Values estimated by a neural network (not calculations)

ML-r2SCAN with HSE06 band edges run on H-terminated diamond(110) covered by ZrRu (remark: this method failed a lab check) finished: electron barrier = 4.42 eV
ML-r2SCAN with HSE06 band edges run on Ge(001) covered by ScPd (remark: this method failed a lab check) finished: electron barrier = 0.28 eV
ML-r2SCAN with HSE06 band edges run on ZnO(0001) covered by TiB (remark: this method failed a lab check) finished: electron barrier = -0.65 eV
ML-r2SCAN with HSE06 band edges run on La3In on AlAs(001) (remark: this method failed a lab check) finished: electron barrier = 0.33 eV
ML-r2SCAN with HSE06 band edges run on VPd3 on Si(111), with segregated Bi (remark: this method failed a lab check) finished: electron barrier = 0.54 eV
ML-r2SCAN with HSE06 band edges run on GaN(10-10) covered by C49-TiSi2 (remark: this method failed a lab check) finished: electron barrier = 0.60 eV
ML-r2SCAN with HSE06 band edges run on Mg2Cu on 4H-SiC(0001) (remark: this method failed a lab check) finished: electron barrier = 1.31 eV
ML-r2SCAN with HSE06 band edges run on AlGaN2(0001) covered by TiIr3 (remark: this method failed a lab check) finished: electron barrier = 2.00 eV